Compound  Space group  Case  Functional  Remark  Result
Mn1 O3 Pb1  Pbam  interstitial Li  an ML model of the study of a defect (r²SCAN, against HSE06's band edges)  further charges may be stable  defect formation energy for a midgap Fermi level, minimized over the allowed atomic chemical potentials 1.12 eV
Cu(Be) alloy at 500 K  -  -  ML-r²SCAN  -  Gibbs free energy of grain boundary segregation -0.41 eV